# Predictions of a model fitted to DFT for possibly hypothetical materials

ML-r2SCAN+rVV10 with HSE06 band edges run on Fm-3m CrN(100) on P41212 SiO2(101), fit 2 finished: E_v(CrN) - E_v(SiO2) = 3.12 eV
ML-r²SCAN run on Pd6Ga3O (P21) finished: ΔE_f = -0.69 eV per atom
ML-r2SCAN+rVV10 with HSE06 band edges run on tetragonal Tb2O2Te(101)/trigonal BaMg2As2(0001) heterointerface (remark: 4f levels left out) finished: E_v(Tb2O2Te) - E_v(BaMg2As2) = -0.34 eV
ML-r²SCAN run on Fe14Nb5O13 (#164) finished: ΔE_f = -1.40 eV per atom